ML estimates for real and hypothetical materials (not calculations).

Task: estimate the ML-DFT (r2SCAN) result for tetragonal Ir₂Co₂Mg [No. 129].
Answer: G-modulus 85 GPa

Task: estimate the ML-DFT (r2SCAN) result for a neutral Hf vacancy in Sr2HfTiO6 [Pc] (Hf-rich).
Answer: E_form 15.48 eV

Task: estimate the ML-DFT (r2SCAN) result for Th3Nb3Ni [Fd-3m].
Answer: G-modulus 26.5 GPa

Task: estimate the ML-DFT (r2SCAN) result for monoclinic NaLiSiO₃ [No. 15] (remark: without LO-TO splitting).
Answer: highest phonon wavenumber at q = 0 (without LO–TO splitting) 1054 cm-1

Task: estimate the ML-r2SCAN+U result for monoclinic Ni₃Ca₂O₈ [No. 12].
Answer: ion-clamped dielectric constant 6.88

Task: estimate the ML-r2SCAN+rVV10 result for amorphous Ta₂O₅–SiO₂–TeO₂ (33.3 mol% Ta₂O₅, 38.7 mol% SiO₂, 28 mol% TeO₂) (remark: a learned potential made the glass).
Answer: density 5.62 g/cm3

Q: What does ML-hybrid DFT (HSE06) give for amorphous Al61As39 oxynitride with 26% N (remark: a learned potential made the glass)?
A: The predicted bandgap with tail states is 3.79 eV.

Q: What does ML-r2SCAN with HSE06 band edges give for TiPdGe on Si(110) (remark: this method failed a lab check)?
A: The n-type SBH is 0.43 eV.

Q: What does ML-DFT (r2SCAN) give for BaCaNdSbO6 [P-1]?
A: The hole effective mass is 4.3 m_e.

Task: estimate the ML-hybrid DFT (HSE06) result for the (011) surface of Mg2ZnTe2S [Cmc21] (from the bulk band edges).
Answer: IP 6.35 eV

Q: What does ML-hybrid DFT (HSE06) give for tetragonal La₂BO₄Br [No. 123]?
A: The predicted E_gap is 5.40 eV.

Q: What does ML-r2SCAN with HSE06 band edges give for the VPd₂/diamond(001) metal-semiconductor junction (remark: this method failed a lab check)?
A: The n-type SBH is 4.02 eV.

Task: estimate the ML-r2SCAN+rVV10 result for rhombohedral PaNaSb₂ [No. 166].
Answer: G-modulus 19.8 GPa

Task: estimate the ML-DFT (r2SCAN) result for Li2AcAlS4 [I-42m].
Answer: incompressibility 56 GPa

Task: estimate the ML-r2SCAN+rVV10 result for amorphous HfO₂–SiO₂–Al₂O₃ (49.2 mol% HfO₂, 41.5 mol% SiO₂, 9.3 mol% Al₂O₃) (remark: a learned potential made the glass).
Answer: density 5.63 g/cm3

Q: What does ML-r2SCAN with HSE06 band edges give for Cl on O's site in AgAlO2 [Pna21] (remark: further charges may be stable)?
A: The (+1/0) level relative to the valence band maximum is 2.36 eV.

Task: estimate the ML-r2SCAN+rVV10 with HSE06 band edges result for tin(110) on top of copper cadmium tin sulfide (001) (remark: this method failed a lab check).
Answer: n-type SBH 0.19 eV

Task: estimate the ML-r2SCAN+rVV10 result for orthorhombic Al₇In₂Sr₂P₉ [No. 44].
Answer: predicted E_gap 0.78 eV

Task: estimate the ML-RPBE result for an orthorhombic Au₃V₃Ru(010) slab [No. 65].
Answer: DFT-RPBE adsorption energy E_ads of O 2.48 eV

Task: estimate the ML-HSE06 with spin-orbit coupling result for orthorhombic InBe₂PN₄ [No. 31].
Answer: predicted E_gap 4.23 eV

Task: estimate the ML-r2SCAN+rVV10 result for amorphous AlO₀.₆₇N₀.₅₅ (remark: a learned potential made the glass).
Answer: formation energy E_f -2.31 eV atom⁻¹

Task: estimate the ML-HSE06 + SOC result for a ZnₓCd₁₋ₓSe (x = 0.4375)/Cd₀.₈₇₅Mg₀.₁₂₅S₀.₆₈₇₅Se₀.₃₁₂₅ heterostructure, pseudomorphic on Zn₀.₅Cd₀.₅Se(001) (remark: this method failed a lab check).
Answer: band offset VBM(Zn₀.₄₃₇₅Cd₀.₅₆₂₅Se) − VBM(Cd₀.₈₇₅Mg₀.₁₂₅S₀.₆₈₇₅Se₀.₃₁₂₅) 0.42 eV

Q: What does ML-DFT (r2SCAN) give for orthorhombic In₂Sr₂O₅ [No. 46]?
A: The electron effective mass m* is 0.32 m_e.

Task: estimate the ML-r2SCAN+rVV10 result for trigonal Mg₃CaTe₄ [No. 164].
Answer: G-modulus 21.2 GPa

Task: estimate the ML-DFT (r2SCAN) result for Cu alloyed with Tl (T = 500 K).
Answer: free energy change per solute atom on segregation from the bulk to grain boundaries -0.75 eV

Q: What does ML-DFT (r2SCAN) give for a neutral vacancy on the oxygen sublattice (V_O) in KSbO3-type Ru₃Bi₃O₁₁ (O-rich)?
A: The E_form is 2.57 eV.

Q: What does ML-DFT (r2SCAN) give for orthorhombic AlCo₄B [No. 62]?
A: The plasma frequency ω_p is 2.79 eV.

Task: estimate the ML-HSE06 + SOC result for Si0.375Ge0.625/In0.0625Al0.25Ga0.6875As on GaP(001) (remark: this method failed a lab check).
Answer: band offset CBM(In₀.₀₆₂₅Al₀.₂₅Ga₀.₆₈₇₅As) − CBM(Si₀.₃₇₅Ge₀.₆₂₅) 0.17 eV

Q: What does ML-r2SCAN+rVV10 with HSE06 band edges give for gold(001)/TiO2-terminated strontium titanate (001)?
A: The n-type SBH is 0.68 eV.

Task: estimate the ML-r2SCAN+rVV10 with HSE06 band edges result for sodium tetrafluoroaluminate (010)/zinc selenide (110).
Answer: band offset VBM(NaAlF₄) − VBM(ZnSe) -3.79 eV

Q: What does ML-hybrid DFT (HSE06) give for Li2ThCl8 [C2/m]?
A: The predicted E_gap is 4.22 eV.

Q: What does ML-DD-RSH-CAM give for hydrogen in an interstitial position (Hᵢ) in cubic antiperovskite BiSr₃N (remark: further charges may be stable)?
A: The (+1/0) level relative to the valence band maximum is 0.99 eV.